These calculated values have been blurred a little, so none is exact.

Result for the Ru (11-23) grain boundary (structure 2) with a vacancy at the loose site, approximate r2SCAN (VASP, on a learned potential's structure, cutoff ev: 450, mesh ang: 32, semicore: True) level, per-defect segregation energy: -0.56 eV.
According to approximate DFT-r2SCAN, the maximum saddle-point energy of jumps in which the solute moves for diffusion of the Li_Cd-V_Cd complex in CdTe (cadmium telluride) (-3 charge state) (remark: The guest and the vacancy have formal charges of one sign, so they may repel, and be kept together only by the definition) equals about 0.40 eV.
The short answer is that the approximate DFT-r2SCAN lowest energy found relative to the nearest-neighbour configuration for defects 4.57 Å apart in charge state +2 for Cl on O's site next to Ga on Zn's site in wurtzite ZnO (P63mc) is -0.56 eV.
With the approximate DFT-HSE06 functional, the E_bind (positive means attraction) for neutral pair from neutral constituents for a S–O defect pair (S_C–O_C) in 4H-silicon carbide works out to about 0.8 eV.
Entry for the Si0.5Ge0.5/Si(110) heterojunction with Mg on an interfacial Ge or Si site (incorporated dose: 1.19x10^14 at/cm2) (remark: another sort of site lies lower; the alloy is an ordered stand-in): approximate DFT-r2SCAN energy to move the dopant from the silicon interior to the Si0.5Ge0.5 interior = about -0.40 eV.
Question: For a vacancy–C defect pair (V_B–C_B) in zinc blende boron nitride, what is the donor level (1+/0) below Ec in approximate DFT-HSE06? Answer: 4.5 eV.
We report the approximate dielectric-dependent hybrid + spin-orbit coupling ΔEc (β-Al0.75In0.5Ga0.75O3 relative to β-Ga2O3) for β-Ga2O3/β-Al0.75In0.5Ga0.75O3 on β-Al0.75In0.5Ga0.75O3(001) as about 0.34 eV.
The approximate DFT-HSE06 number for the E_mig within the (0 0 1) plane of P migration by the vacancy mechanism in BN (P63/mmc, hexagonal, on N's site, paired with a vacancy of N, charge +1) is about 5.22 eV.
